{"formula": "cubic MoPd3", "sg": "Fm-3m", "xc": "ML-r2SCAN meta-GGA", "bulk modulus B0 [GPa]": 224}
{"formula": "triclinic ZnSc2CrO6", "sg": "P1", "xc": "ML-r2SCAN meta-GGA", "bulk modulus B0 [GPa]": 178}